{"compound": "SrOsGe₃", "space_group": "I4mm", "method": "ML-r2SCAN meta-GGA", "ρ(300 K) [uOhm cm]": 35.2}
{"compound": "CoSi₂(110) covered by Ir₄Si₅(001), coincidence cell 4", "method": "ML-r2SCAN+rVV10", "remark": "this method failed a lab check", "work of separation per unit area [J/m^2]": 3.27}
{"compound": "amorphous La47Si32Sc21 oxynitride with 15% N", "method": "an ML model of a learned potential", "mass density (ρ) [g cm⁻³]": 4.87}
{"compound": "NaSr5GeSe5", "space_group": "P2", "system": "carriers: holes", "method": "ML-HSE06 with spin-orbit coupling where it matters, averaged at 300 K, over all directions", "avg. mh* at the HSE06 level [m0]": 1.47}
{"compound": "InFeAl₂O₆", "space_group": "C2/c", "method": "ML-r2SCAN, without spin-orbit coupling, over all directions", "electron effective mass [m0]": 23.6}
{"compound": "Sn3O4", "space_group": "Pbam", "system": "O and Sn on each other's sites, charge: 0", "method": "ML-r2SCAN meta-GGA", "site-exchange energy for two neighboring atoms [eV]": 7.05}
{"compound": "KCaReO₅", "space_group": "Cmcm", "method": "ML-r2SCAN meta-GGA", "shear modulus [GPa]": 22.5}
{"compound": "amorphous La71Al18Hf11 oxide", "method": "ML-r2SCAN+rVV10", "remark": "a learned potential made the glass", "Young's modulus of elasticity [GPa]": 89}
{"compound": "AlSb₀.₅As₀.₅–In₀.₈₁₂₅Al₀.₁₈₇₅As₀.₃₇₅P₀.₆₂₅ heterointerface (substrate: InP(110))", "method": "ML-HSE06+SOC", "remark": "this method failed a lab check", "conduction-band offset (In₀.₈₁₂₅Al₀.₁₈₇₅As₀.₃₇₅P₀.₆₂₅ minus AlAs₀.₅Sb₀.₅) [eV]": -0.50}
{"compound": "Be₀.₉Ba₀.₁O₀.₈₆N₀.₁ gate dielectric on Si", "method": "ML-r2SCAN with hybrid band edges", "remark": "a learned potential made the glass; this method failed a lab check", "conduction-band offset (Be₀.₉Ba₀.₁O₀.₈₆N₀.₁ minus Si) [eV]": 2.35}
{"compound": "Fm-3m Al(110) on P-3m1 La2O2Se(0001)", "method": "ML-r2SCAN+rVV10 with HSE06 band edges", "remark": "this method failed a lab check", "Schottky barrier Φn [eV]": 0.75}
{"compound": "Sr2Si", "space_group": "P-62m", "system": "(10-10) surface", "method": "ML-r2SCAN meta-GGA", "workfunction [eV]": 2.24}
{"compound": "Zn₂MnMoO₆", "space_group": "P2₁/c", "method": "ML-HSE06 hybrid DFT", "predicted electronic band gap [eV]": 1.76}
{"compound": "amorphous Ni₀.₈₅B₀.₁Zr₀.₀₅", "method": "ML-r2SCAN meta-GGA", "remark": "a learned potential made the glass", "mass density (ρ) [g cm⁻³]": 8.65}
{"compound": "ZnAgMgF7", "space_group": "P21/c", "method": "ML-HSE06 hybrid DFT", "predicted electronic band gap [eV]": 2.70}
{"compound": "amorphous Mg57C31Nb12 oxide", "method": "ML-r2SCAN+rVV10", "remark": "a learned potential made the glass", "Young's modulus of elasticity [GPa]": 94}